Compound	Space group	System	Functional	ΔE_f [eV]
Si3ScGa	P4/mbm	neutral gallium vacancy defect (VGa), Ga-rich limit	ML-DFT (r2SCAN)	0.53